CuPtHf (Pnma, orthorhombic) | ML-DFT (r2SCAN) | resistivity at 300 K 22 μΩ cm
Zr0.76B0.24O1.276N0.403 glass | ML-r²SCAN+rVV10 (remark: a learned potential made the glass) | formation energy -2.9 eV/atom
Zr3P (210) (P42/n, tetragonal) | ML-DFT (r2SCAN) | work function 3.5 eV
BaSr3S4 (Cmmm) | ML-hybrid DFT (HSE06) | electronic permittivity 4.2
In0.25Ga0.75N/Cd0.125Zn0.875O heterojunction, coherently strained to (0001)-oriented In0.25Al0.125Ga0.625N | ML-HSE06 + spin-orbit coupling (remark: this method failed a lab check) | electron barrier from the first layer into the second 0.0 eV
Be on β-Ga2O3(100) | ML-r²SCAN with HSE06 band edges (remark: this method failed a lab check) | electron barrier -0.2 eV
1L-PtSe2 in contact with NbSe2 | ML-r²SCAN+rVV10 | unrelaxed work of separation 0.3 J/m²
CoY2B6 (Pbam, orthorhombic) | ML-DFT (r2SCAN) | shear modulus 177 GPa
amorphous Sr57Sn43 oxynitride with 30% N | ML-DFT (r2SCAN) (remark: a learned potential made the glass) | formation energy -1.9 eV/atom
AlCuGeTe4 (I-4, tetragonal) | ML-r²SCAN+rVV10 | hole mass 0.5 m_e
Mg2P2O7 (magnesium pyrophosphate) (C2/c, monoclinic) | ML-DFT (r2SCAN) | shear modulus 63 GPa
GaAg2Sr (Pnma, orthorhombic) | ML-DFT (r2SCAN) | shear modulus 22 GPa